Estimated by a model fitted to DFT

estimated r2SCAN+rVV10 run on palladium(111) on top of ζ-Fe2N-structured divanadium carbide (111) (remark: this method has passed no lab check, and failed one on pairs that react) finished: interface separation energy = 4.1 J m-2
estimated r2SCAN+rVV10 run on Pmmn Cu3Al(021) on I4/m Ga2Te5(101) (remark: this method failed a lab check: work of separation) finished: work of separation per unit area = 1.11 J m-2